Machine-learning estimates, not calculations

## α-Al2O3, interstitial Fe atom as a nearest neighbour of Si at a site normally held by Al
surrogate HSE06 results
binding energy (positive if they attract) (Si_Al(+1) + Fe_i(+2) → Si_Al–Fe_i(+3)): -0.65 eV

## anatase TiO2 in I41/amd, Mo in place of one Ti atom paired with N replacing an O atom
surrogate HSE06 results
binding energy (attraction positive) for Mo_Ti(+2) + N_O(-1) → Mo_Ti–N_O(+1): 0.67 eV

## β-Ga2O3, C_O-Sc_Ga complex
surrogate HSE06 results
energy released by the reaction C_O(+3) + Sc_Ga(0) → C_O–Sc_Ga(+3): -0.11 eV

## monoclinic HfO2, Re on Hf's site next to interstitial F
ML-estimated HSE06 results
binding energy for Re_Hf(+3) + F_i(-1) → Re_Hf–F_i(+2): 0.83 eV